Approximate values from a learned model for known or invented materials

RhTe2 on top of Ge(111) by ML-r2SCAN → specific interface energy γi 0.41 J m-2
Ag5 F8 Fe1 (I-4, #82) by ML-r2SCAN and HSE06 → electronic contribution to the dielectric constant 3.15
lutetium scandate (Pnma, #62), Sc/Lu site exchange, charge: 0 by ML-r2SCAN → close anti-site pair energy 0.79 eV
amorphous Sc76As24 oxynitride with 20% N by ML-r2SCAN (remark: a learned potential made the glass) → formation energy -2.74 eV/atom
amorphous Si12As46Se42 by an ML model of a learned potential → density (d) 3.88 g cm⁻³
Ge0.34375Si0.65625–Ge0.28125Si0.71875 heterointerface, pseudomorphic on Si0.875Ge0.125(001) by ML-HSE06 with spin–orbit coupling (remark: this method failed a lab check) → CBO (Si0.71875Ge0.28125 − Si0.65625Ge0.34375) -0.03 eV
Al0.6875In0.3125P–GaP heterointerface, pseudomorphic on Al0.375Ga0.625As(001) by ML-HSE06 with spin–orbit coupling (remark: this method failed a lab check) → VBO (In0.3125Al0.6875P − GaP) -0.51 eV
Ti (P63/mmc), dilute Hf solute by ML-r2SCAN → E_sol relative to the pure solute element 0.19 eV